CsGa<sub>3</sub>Te<sub>4</sub>(001) slab in P2/m, monoclinic
functional: ML-r2SCAN+rVV10
IP: 3.47 eV

MnFe<sub>5</sub>(PO<sub>4</sub>)<sub>6</sub> in P1, triclinic
functional: ML-r2SCAN+U
remark: without LO-TO splitting
top zone-centre optical mode: 1207 cm⁻¹

CaSe in Fm-3m
functional: ML-DFT (r2SCAN)
static dielectric constant: 10.7

FeNi2Cu in I4/mmm, (111) surface
functional: ML-DFT (r2SCAN)
work function: 4.58 eV

Rb2SbF6 in P21/c
functional: ML-DFT (r2SCAN)
effective mass of a hole (m*<sub>h</sub>): 22.6 m₀

Ba<sub>2</sub>Al<sub>2</sub>O<sub>5</sub> in Cccm, orthorhombic
functional: ML-r2SCAN+U
predicted band gap E<sub>g</sub>: 3.85 eV

Ag in Fm-3m, dilute Co solute
functional: ML-DFT (r2SCAN)
solution energy E<sub>sol</sub> (elemental solute reference): 1.19 eV

Hf<sub>2</sub>CrCoAs<sub>2</sub>(20-1) slab in P2<sub>1</sub>/m, monoclinic
functional: ML-r2SCAN+rVV10
work function: 3.74 eV

KLuBeF<sub>6</sub> in P2<sub>1</sub>/m, monoclinic
functional: ML-DFT (r2SCAN)
predicted band gap E<sub>g</sub>: 7.68 eV

Ta2AlC on β-Ga2O3(100)
functional: ML-r2SCAN with HSE06 band edges
remark: this method failed a lab check
n-type SBH: 0.10 eV

Sc<sub>4</sub>Zr<sub>3</sub>O<sub>12</sub> in P-1, triclinic
functional: ML-hybrid DFT (HSE06)
remark: without LO-TO splitting
top zone-centre optical mode: 754 cm⁻¹

Sr<sub>2</sub>SnS<sub>4</sub>(001) slab in Pnma, orthorhombic, from the bulk band edges
functional: ML-hybrid DFT (HSE06)
IP: 5.96 eV